Machine-learning estimates, not calculations

* I41md NbP(101) on Immm Ti3B4(001): surrogate r²SCAN+rVV10 work of separation 3.82 J/m²